# A fitted model's guesses (not simulated directly)

[ML-r2SCAN with HSE06 band edges] Cd1 Cu1 Sc1 Te4 Tl2 (space group Cm), magnesium on the scandium site (Mg_Sc), in the growth environment that most promotes this defect (remark: further charges may be stable): ΔHf (EF = E_VBM + Eg/2) = -0.11 eV
[ML-r2SCAN with HSE06 band edges] Rb2Ag4S3 (space group C2/m), Sm on Ag's site, in the growth that favours it most (remark: further charges may be stable): ΔHf (EF = E_VBM + Eg/2) = 2.12 eV
[an ML model of the study of a defect (r2SCAN+rVV10, against HSE06's band edges)] ordered Ga0.375Al0.625Sb (space group P-4), hydrogen interstitial (H_i) (remark: further charges may be stable): defect formation energy for a midgap Fermi level, minimized over the allowed atomic chemical potentials = 1.69 eV
[an ML model of the study of a defect (r2SCAN, against HSE06's band edges)] In1 O4 Ta1 (space group Pbcn), indium vacancy (V_In) (remark: further charges may be stable): defect formation energy for a midgap Fermi level, minimized over the allowed atomic chemical potentials = 2.73 eV
[ML-r2SCAN+rVV10 with HSE06 band edges] Ga4 Sb4 Te1 Zn1 (space group R3m), antimony vacancy (V_Sb), in the growth environment that most promotes this defect (remark: further charges may be stable): ΔHf (EF = E_VBM + Eg/2) = 2.07 eV
[ML-r2SCAN with HSE06 band edges] Ge5 Mg2 Se11 (space group P4/n), hydrogen interstitial (H_i), in the growth environment that most promotes this defect (remark: further charges may be stable): ΔHf (EF = E_VBM + Eg/2) = 1.17 eV
[ML-r2SCAN with HSE06 band edges] andalusite (Al2SiO5), erbium on the aluminum site (Er_Al), in the growth environment that most promotes this defect (remark: further charges may be stable): ΔHf (EF = E_VBM + Eg/2) = 1.93 eV
[ML-r2SCAN with HSE06 band edges] Ba3 O9 W2 (space group R-3c), gold on the barium site (Au_Ba), in the growth environment that most promotes this defect (remark: further charges may be stable): ΔHf (EF = E_VBM + Eg/2) = 2.27 eV
[ML-r2SCAN with HSE06 band edges] SrGe2P2 (space group P42mc), C on P's site, in the growth that favours it most (remark: further charges may be stable): ΔHf (EF = E_VBM + Eg/2) = 2.68 eV
[ML-r2SCAN+rVV10 with HSE06 band edges] Al2 S5 Sn2 (space group Pna21), tin vacancy (V_Sn), in the growth environment that most promotes this defect (remark: further charges may be stable): ΔHf (EF = E_VBM + Eg/2) = 0.57 eV
[ML-r2SCAN with HSE06 band edges] ordered Ga0.75In0.25P (space group P-43m), indium antisite on the gallium site (In_Ga), in the growth environment that most promotes this defect (remark: further charges may be stable): ΔHf (EF = E_VBM + Eg/2) = 0.04 eV
[ML-r2SCAN with HSE06 band edges] InGaO3 (space group R-3), Mg on In's site, in the growth that favours it most (remark: further charges may be stable): ΔHf (EF = E_VBM + Eg/2) = 1.29 eV
[ML-r2SCAN+rVV10 with HSE06 band edges] HgSe (space group F-43m), interstitial H, in the growth that favours it most (remark: further charges may be stable): ΔHf (EF = E_VBM + Eg/2) = 0.70 eV
[ML-r2SCAN+rVV10 with HSE06 band edges] ordered GaSb0.25As0.75 (space group P-43m), magnesium on the gallium site (Mg_Ga), in the growth environment that most promotes this defect (remark: further charges may be stable): ΔHf (EF = E_VBM + Eg/2) = 0.60 eV
[ML-r2SCAN with HSE06 band edges] In5 S12 Sc3 (space group C2/m), sulfur vacancy (V_S), in the growth environment that most promotes this defect (remark: further charges may be stable): ΔHf (EF = E_VBM + Eg/2) = 0.72 eV
[ML-r2SCAN with HSE06 band edges] LiBSeGa (space group Cc), Ga on B's site, in the growth that favours it most (remark: further charges may be stable): ΔHf (EF = E_VBM + Eg/2) = 1.11 eV